ML-r2SCAN with hybrid band edges gives amorphous Al0.8Zr0.2O1.6 on 4H-SiC (remark: a learned potential made the glass; this method failed a lab check) a conduction-band offset (Al0.8Zr0.2O1.6 minus 4H-SiC) of 1.11 eV. ML-r2SCAN with hybrid band edges predicts that ML WSe2 with an amorphous Ca2Y2O5 overlayer (remark: a learned potential made the glass; this method failed a lab check) has a conduction-band offset (Ca2Y2O5 minus WSe2) of 2.72 eV. ML-r2SCAN with hybrid band edges gives InSb with an amorphous Al0.8Zn0.2O1.4 overlayer (remark: a learned potential made the glass; this method failed a lab check) a conduction-band offset (Al0.8Zn0.2O1.4 minus InSb) of 2.83 eV. ML-r2SCAN with hybrid band edges gives InP with an amorphous Y0.6Si0.4O1.7 overlayer (remark: a learned potential made the glass; this method failed a lab check) a conduction-band offset (Y0.6Si0.4O1.7 minus InP) of 3.12 eV. ML-r2SCAN with hybrid band edges predicts that GaN with an amorphous Tb0.8Ti0.2O1.16N0.29 overlayer (remark: a learned potential made the glass; this method failed a lab check; 4f levels left out) has a conduction-band offset (Tb0.8Ti0.2O1.16N0.29 minus GaN) of 1.17 eV. ML-r2SCAN with hybrid band edges predicts that InAlAs2 with an amorphous Ti2Y2O7 overlayer (remark: a learned potential made the glass; this method failed a lab check) has a conduction-band offset (Ti2Y2O7 minus InAlAs2) of 1.08 eV. ML-r2SCAN with hybrid band edges gives amorphous GaNdO3 on monolayer WS2 (remark: a learned potential made the glass; this method failed a lab check; 4f levels left out) a conduction-band offset (GaNdO3 minus WS2) of 2.11 eV. ML-r2SCAN with hybrid band edges predicts that GaN with an amorphous In0.7Sn0.3O1.65 overlayer (remark: a learned potential made the glass; this method failed a lab check) has a conduction-band offset (In0.7Sn0.3O1.65 minus GaN) of -1.46 eV. ML-r2SCAN with hybrid band edges gives amorphous Ho2O3 on GaN (remark: a learned potential made the glass; this method failed a lab check; 4f levels left out) a conduction-band offset (Ho2O3 minus GaN) of 1.23 eV. ML-r2SCAN with hybrid band edges predicts that amorphous Zr0.6Ta0.4O2.2 on monolayer WS2 (remark: a learned potential made the glass; this method failed a lab check) has a conduction-band offset (Zr0.6Ta0.4O2.2 minus WS2) of 1.04 eV. ML-r2SCAN with hybrid band edges gives amorphous Sm0.5Ti0.5O1.27N0.32 on Ge7Sn (remark: a learned potential made the glass; this method failed a lab check; 4f levels left out) a conduction-band offset (Sm0.5Ti0.5O1.27N0.32 minus Ge7Sn) of 2.05 eV. ML-r2SCAN with hybrid band edges predicts that ML WS2 with an amorphous Dy2O3 overlayer (remark: a learned potential made the glass; this method failed a lab check; 4f levels left out) has a conduction-band offset (Dy2O3 minus WS2) of 2.91 eV. ML-r2SCAN with hybrid band edges predicts that InGaP2 with an amorphous B0.8Sc0.2O1.5 overlayer (remark: a learned potential made the glass; this method failed a lab check) has a conduction-band offset (B0.8Sc0.2O1.5 minus InGaP2) of 3.66 eV. ML-r2SCAN with hybrid band edges predicts that ML WS2 with an amorphous Zn0.9Hf0.1O1.1 overlayer (remark: a learned potential made the glass; this method failed a lab check) has a conduction-band offset (Zn0.9Hf0.1O1.1 minus WS2) of 0.39 eV. ML-r2SCAN with hybrid band edges predicts that GaN with an amorphous Al0.8Be0.2O1.4 overlayer (remark: a learned potential made the glass; this method failed a lab check) has a conduction-band offset (Al0.8Be0.2O1.4 minus GaN) of 2.67 eV. ML-r2SCAN with hybrid band edges gives amorphous P2Ti2O9 on 4H-SiC (remark: a learned potential made the glass; this method failed a lab check) a conduction-band offset (P2Ti2O9 minus 4H-SiC) of 0.88 eV. ML-r2SCAN with hybrid band edges gives GaN with an amorphous Al0.9Ho0.1O1.29P0.14 overlayer (remark: a learned potential made the glass; this method failed a lab check; 4f levels left out) a conduction-band offset (Al0.9Ho0.1O1.29P0.14 minus GaN) of 2.67 eV. ML-r2SCAN with hybrid band edges predicts that InAs with an amorphous Zr0.7Sr0.3O1.24P0.31 overlayer (remark: a learned potential made the glass; this method failed a lab check) has a conduction-band offset (Zr0.7Sr0.3O1.24P0.31 minus InAs) of 2.79 eV. ML-r2SCAN with hybrid band edges gives 4H-SiC with an amorphous La0.9Be0.1O1.45 overlayer (remark: a learned potential made the glass; this method failed a lab check) a conduction-band offset (La0.9Be0.1O1.45 minus 4H-SiC) of 0.23 eV. ML-r2SCAN with hybrid band edges gives 4H-SiC with an amorphous ZrN1.04O0.44 overlayer (remark: a learned potential made the glass; this method failed a lab check) a conduction-band offset (Zr1O0.44N1.04 minus 4H-SiC) of -0.70 eV. ML-r2SCAN with hybrid band edges predicts that ML WSe2 with an amorphous Ca0.8Hf0.2O1.2 overlayer (remark: a learned potential made the glass; this method failed a lab check) has a conduction-band offset (Ca0.8Hf0.2O1.2 minus WSe2) of 2.72 eV. ML-r2SCAN with hybrid band edges predicts that amorphous GaTaO4 on 4H-SiC (remark: a learned potential made the glass; this method failed a lab check) has a conduction-band offset (GaTaO4 minus 4H-SiC) of 0.43 eV. ML-r2SCAN with hybrid band edges gives amorphous Si2Tb2O7 on 4H-SiC (remark: a learned potential made the glass; this method failed a lab check; 4f levels left out) a conduction-band offset (Si2Tb2O7 minus 4H-SiC) of 1.59 eV. ML-r2SCAN with hybrid band edges gives GaN with an amorphous BeHfO3 overlayer (remark: a learned potential made the glass; this method failed a lab check) a conduction-band offset (BeHfO3 minus GaN) of 2.24 eV. ML-r2SCAN with hybrid band edges gives GaN with an amorphous Lu2Zr2O7 overlayer (remark: a learned potential made the glass; this method failed a lab check) a conduction-band offset (Lu2Zr2O7 minus GaN) of 1.51 eV. ML-r2SCAN with hybrid band edges gives amorphous Si0.7Mg0.3O1.7 on GaN (remark: a learned potential made the glass; this method failed a lab check) a conduction-band offset (Si0.7Mg0.3O1.7 minus GaN) of 3.55 eV. ML-r2SCAN with hybrid band edges predicts that 4H-SiC with an amorphous Ti0.9Sc0.1O1.95 overlayer (remark: a learned potential made the glass; this method failed a lab check) has a conduction-band offset (Ti0.9Sc0.1O1.95 minus 4H-SiC) of -0.40 eV. ML-r2SCAN with hybrid band edges gives Ge with an amorphous Nb0.9Al0.1O2.4 overlayer (remark: a learned potential made the glass; this method failed a lab check) a conduction-band offset (Nb0.9Al0.1O2.4 minus Ge) of 1.08 eV. ML-r2SCAN with hybrid band edges gives amorphous La0.6Y0.4O1.5 on monolayer WSe2 (remark: a learned potential made the glass; this method failed a lab check) a conduction-band offset (La0.6Y0.4O1.5 minus WSe2) of 3.01 eV. ML-r2SCAN with hybrid band edges gives 4H-SiC with an amorphous Ta0.9Y0.1O1.75N0.44 overlayer (remark: a learned potential made the glass; this method failed a lab check) a conduction-band offset (Ta0.9Y0.1O1.75N0.44 minus 4H-SiC) of -0.11 eV. ML-r2SCAN with hybrid band edges predicts that GaN with an amorphous Gd0.7Zr0.3O1.2Sb0.3 overlayer (remark: a learned potential made the glass; this method failed a lab check) has a conduction-band offset (Gd0.7Zr0.3O1.2Sb0.3 minus GaN) of 1.07 eV. ML-r2SCAN with hybrid band edges gives InGaAs2 with an amorphous Hf0.6La0.4O1.8 overlayer (remark: a learned potential made the glass; this method failed a lab check) a conduction-band offset (Hf0.6La0.4O1.8 minus InGaAs2) of 2.89 eV.